Estimated by a model fitted to DFT

| crystal | method | remark | work of separation [J/m²] |
|---|---|---|---|
| I41/amd YSi2(103) on P-3m1 Ho2O2Se(0001) | ML-estimated r2SCAN+rVV10 | this method failed a lab check: work of separation | 1.12 |
| Fm-3m PtIn2(111) on Fd-3m LuIr2(111) | ML-estimated r2SCAN+rVV10 | - | 2.48 |
| tetragonal YSi$_{2}$(001)/LaPb$_{3}$(100) junction | ML-estimated r2SCAN+rVV10 | - | 1.6 |
| WN(10$\bar{1}$2)/BaSrTi$_{2}$O$_{6}$(110) [perovskite (100)] junction | ML-estimated r2SCAN+rVV10 | this method failed a lab check: work of separation | 3.12 |
| Fdd2 Y3Ge5(010) on P4/mbm Hf3Si2(100) | ML-estimated r2SCAN+rVV10 | - | 2.57 |
| P42/ncm AuI(001) on R-3m CuGaO2(01-12) | ML-estimated r2SCAN+rVV10 | - | 0.34 |
| CoGa(110)/Zr(0001) junction | ML-estimated r2SCAN+rVV10 | - | 4.01 |
| Ta$_{2}$N(10$\bar{1}$0)/AgYTe$_{2}$(001) junction | ML-estimated r2SCAN+rVV10 | this method failed a lab check: work of separation | 1.77 |
| Ag$_{2}$ZnSnS$_{4}$(001)/Sr$_{2}$Sn(001) junction | ML-estimated r2SCAN+rVV10 | - | 1.38 |
| Ca(111) bonded to anti-CdI2-type Nb$_{2}$C(01$\bar{1}$1) | ML-estimated r2SCAN+rVV10 | this method has passed no lab check, and failed one on pairs that react | 2.07 |
| P-3m1 PdTe2(0001) on Fm-3m MgO(100) | ML-estimated r2SCAN+rVV10 | this method failed a lab check: work of separation | 0.41 |
| Re(0001) bonded to C40-type NbSi$_{2}$(0001) | ML-estimated r2SCAN+rVV10 | this method has passed no lab check, and failed one on pairs that react | 4.54 |
| Pnma YF3(010) on R-3m RbNdSe2(10-14) | ML-estimated r2SCAN+rVV10 | - | 0.46 |
| CuInSe$_{2}$(110)/cubic CsPbBr$_{3}$(110) junction | ML-estimated r2SCAN+rVV10 | - | 0.34 |
| hexagonal YSi$_{2}$(10$\bar{1}$1)/InSe(0001) (P$\bar{6}$m2) junction | ML-estimated r2SCAN+rVV10 | this method failed a lab check: work of separation | 0.32 |
| ZrAl$_{3}$(101)/Ti$_{2}$GaC(0001) junction | ML-estimated r2SCAN+rVV10 | - | 3.63 |